Crystal & Symmetry & Case & Theory & Remark & Ionization potential [eV] \\
\hline
Ra$_{2}$As$_{2}$S$_{6}$(0001) slab & P$\bar{3}$m1, #164 & - & ML-r2SCAN+rVV10 & - & 5.29 \\
CuSc$_{2}$LiSe$_{4}$(011) slab & P2$_{1}$/c, #14 & - & ML-r2SCAN meta-GGA & - & 4.99 \\
GaZn$_{2}$AgO$_{4}$(010) slab & Pmn2$_{1}$, #31 & - & ML-r2SCAN meta-GGA & - & 5.75 \\
LiHoCdP2(10-10) slab & P3m1 & - & ML-r2SCAN+rVV10 & 4f levels left out & 4.03 \\
WNaSbO$_{5}$(100) slab & C2/c, #15 & - & ML-r2SCAN meta-GGA & - & 6.01 \\
GaYN2 & Pna21 & (100) surface & ML-r2SCAN meta-GGA & - & 3.56 \\
ZnBa$_{2}$P$_{2}$(130) slab & Cmc2$_{1}$, #36 & - & ML-r2SCAN meta-GGA & - & 2.88 \\
Ca8Sr8(NbO4)7(TaO4)F8 & C2 & (100) surface & ML-r2SCAN meta-GGA & - & 5.56 \\
AlGaBN$_{3}$(11$\bar{2}$) slab & Cc, #9 & - & ML-DFT (PBEsol) & - & 5.63 \\
Al$_{2}$CaS$_{3}$(11$\bar{1}$) slab & C2/m, #12 & - & ML-r2SCAN+rVV10 & - & 4.97 \\
RuSbTe(011) slab & P2$_{1}$/c, #14 & - & ML-r2SCAN+rVV10 & - & 4.85 \\
Ag$_{2}$NiFeF$_{11}$(101) slab & R$\bar{3}$, #148 & - & ML-r2SCAN+U & - & 8.74 \\
CuLiO$_{2}$(10$\bar{2}$) slab & P2$_{1}$/c, #14 & - & ML-r2SCAN+U+rVV10 & - & 5.78 \\
TaScMg$_{2}$O$_{6}$(10$\bar{1}$) slab & P2$_{1}$/m, #11 & - & ML-r2SCAN meta-GGA & - & 6.29 \\
Fe$_{2}$Mn$_{13}$I$_{24}$(10$\bar{1}$2) slab & P$\bar{3}$1c, #163 & - & ML-r2SCAN+U+rVV10 & - & 5.54 \\
AgYSrS$_{3}$(130) slab & Cmcm, #63 & - & ML-r2SCAN+rVV10 & - & 4.62 \\
In$_{3}$CuO$_{5}$(20$\bar{2}$1) slab & P$\bar{6}$m2, #187 & - & ML-r2SCAN+U+rVV10 & - & 5.33 \\
BiNaFr$_{2}$Br$_{6}$(110) slab & Fm$\bar{3}$m, #225 & - & ML-r2SCAN meta-GGA & - & 6.55 \\
ZnAu2SiS4 & I-4 & (101) surface & ML-r2SCAN meta-GGA & - & 5.70 \\
GaMoO$_{6}$H$_{3}$(10$\bar{1}$0) slab & P6$_{3}$, #173 & - & ML-r2SCAN+rVV10 & - & 8.14 \\
CdSe (cadmium selenide) & F$\bar{4}$3m, #216 & (110) facet & ML-r2SCAN meta-GGA & - & 5.95 \\
SnAl$_{2}$BeN$_{4}$(010) slab & Pmn2$_{1}$, #31 & - & ML-r2SCAN meta-GGA & - & 5.75 \\
W$_{2}$Cr$_{2}$YO$_{3}$F$_{9}$(01$\bar{1}$8) slab & R32, #155 & - & ML-r2SCAN meta-GGA & - & 4.58 \\
BaMgO2 & Pnnm & (101) surface & ML-r2SCAN meta-GGA & - & 3.47 \\